Properties predicted by machine learning for known or invented materials (not first-principles results):

At the ML-HSE06 level, amorphous aluminum yttrium oxynitride (Y/(Al+Y) = 0.35, N/(N+O) = 0.36) (remark: a learned potential made the glass) shows an estimated gap with tail states of 3.80 eV.

At the ML-HSE06 level, amorphous Al52Ta32As8Sc8 oxide (remark: a learned potential made the glass) shows an estimated gap with tail states of 4.96 eV.

According to ML-HSE06, amorphous Si0.82Mg0.18O1.82 (remark: a learned potential made the glass) has an estimated gap with tail states of 5.70 eV.

According to ML-r2SCAN+D3, amorphous Ge0.19As0.47S0.34 (remark: a learned potential made the glass) has an estimated gap without tail states of 1.57 eV.

At the ML-HSE06 level, amorphous Ge26Si22As14Te29Se9 (remark: a learned potential made the glass) shows an estimated gap without tail states of 1.54 eV.

According to ML-HSE06, amorphous Al52Si44La4 oxide (remark: a learned potential made the glass) has an estimated gap with tail states of 5.59 eV.

According to ML-HSE06, amorphous Sb0.28Se0.72 (remark: a learned potential made the glass) has an estimated gap without tail states of 1.38 eV.

According to ML-r2SCAN, amorphous As75Sc19Al6 oxynitride with 24% N (remark: a learned potential made the glass) has an estimated gap with tail states of 2.74 eV.